Ru2MnGe (Pmmn) by ML-DFT-r2SCAN → magnetisation 0.003 T
KTl2SbO4 (I-4) by ML-r²SCAN+rVV10 shifted to the HSE06 gap → refractive index at 589 nm (across c) 2.14
Ca₂Mg₇Pd₆Pt₃Rh (P4̄m2, no. 115) by ML-DFT-r2SCAN → sunlight absorbed by an opaque piece 33.8 %
MgCuGa2 (Cmcm) by ML-DFT-r2SCAN → states at Fermi level 0.231 per eV per atom
C3H12BiCl3N6O3 (Cc) by ML-r²SCAN+rVV10 → hole density of states mass 5.8 m_e
RaCu₄Te₃ (Cmcm, no. 63) by ML-r²SCAN + SOC → r2SCAN gap with the coupling 0.13 eV
Fr₃(B₁₂H₁₂)Br (R3̄m, no. 166) by ML-DFT-r2SCAN → estimated least direct gap 5.18 eV
Rb₄LiCe₃Se₈ (R3̄m, no. 166) by ML-r²SCAN+rVV10 → spin polarisation of current 100 %
Na₃UN₃ (I4/mcm, no. 140) by ML-DFT-r2SCAN → electron mass (along c) 5.9 m_e
Th₆TiNi₂Pt₂Rh (P2₁/m, no. 11) by ML-DFT-r2SCAN → Young's modulus 77 GPa
beryllium selenide (R3m, no. 160) by ML-r²SCAN+rVV10 → isochoric specific heat at 298 K 0.445 J/(g K)
Y₈Zn₂S (C2/m, no. 12) by ML-DFT-r2SCAN → rms Fermi velocity 2.27 ×10⁵ m/s
LaY₆Pt₂ (P6̄2m, no. 189) by ML-DFT-r2SCAN → states at the Fermi level 1.07 per eV per atom
SrCa₂NdTa₃O₁₂ (Pnma, no. 62) by ML-DFT-r2SCAN → hole Frohlich coupling 5.9
SrY2Ru (R3m) by ML-DFT-r2SCAN → reflectance (650 nm) 50.3 %
Si0.125Ge0.875/ZnSe on Si0.5Ge0.5(001) by ML-HSE06 + SOC → estimated second layer's gap 2.18 eV